monoclinic Dy2CaMnO6 (dysprosium calcium manganese oxide) (P2_1/c), for T = 300 K | ML-r2SCAN+U | median phonon scattering time for heat-carrying modes: 11.1 ps